Machine-learning estimates, not calculations

fcc Pt(100) on top of hexagonal AuSn(10-10)
functional: ML-r²SCAN+rVV10
work of interfacial separation: 3 J m-2

Fddd TiGe2(010) on R-3 ZnPdF6(0001)
functional: ML-r²SCAN+rVV10
remark: this method failed a lab check: work of separation
work of interfacial separation: 3.5 J m-2

Fm-3m Pd(100) on P63/mmc Os(10-11)
functional: ML-r²SCAN+rVV10
work of interfacial separation: 5.1 J m-2

hexagonal Nb₃Se₄(11-20) on top of trigonal Co₂AlSi₂(0001)
functional: ML-r²SCAN+rVV10
work of interfacial separation: 0.8 J m-2

rutile IrO₂(100) on top of cubic CdSe(110)
functional: ML-r²SCAN+rVV10
remark: this method failed a lab check: work of separation
work of interfacial separation: 1.2 J m-2

L10 MnPt(110) on top of fcc Pt(111)
functional: ML-r²SCAN+rVV10
work of interfacial separation: 4.3 J m-2

trigonal Ta₂C(01-11) on top of monoclinic Ta₂O₅(100)
functional: ML-r²SCAN+rVV10
remark: this method failed a lab check: work of separation
work of interfacial separation: 2.2 J m-2

Fm-3m ScAs(100) on P6/mmm LaZn5(10-10)
functional: ML-r²SCAN+rVV10
work of interfacial separation: 1.5 J m-2

I4/mcm Mo5Si3(100) on P4/nmm AcOCl(001)
functional: ML-r²SCAN+rVV10
remark: this method failed a lab check: work of separation
work of interfacial separation: 0.8 J m-2

I4/mmm TiGa3(101) on P-6m2 WC(11-20)
functional: ML-r²SCAN+rVV10
work of interfacial separation: 3.7 J m-2

Ca(001)/LaOCl(001) (matlockite type)
functional: ML-r²SCAN+rVV10
remark: this method failed a lab check: a work of adhesion's change between two substrates
work of separation (WoS): 0.4 J m-2

cubic PtSn₂(111) on top of cubic TaC(100)
functional: ML-r²SCAN+rVV10
work of interfacial separation: 1.1 J m-2

rhombohedral ZnPtF₆(01-12) on top of tetragonal Sr₄P₂O(101)
functional: ML-r²SCAN+rVV10
work of interfacial separation: 1.5 J m-2

Fm-3m Ca(110) on R-3c Zr3O(10-11)
functional: ML-r²SCAN+rVV10
work of interfacial separation: 1.9 J m-2

antifluorite Ir₂P(100) on top of tetragonal Sr₂ZnN₂(001)
functional: ML-r²SCAN+rVV10
remark: this method failed a lab check: work of separation
work of interfacial separation: 2.9 J m-2

tetragonal WB(001) on top of fcc Co(110)
functional: ML-r²SCAN+rVV10
work of interfacial separation: 4.5 J m-2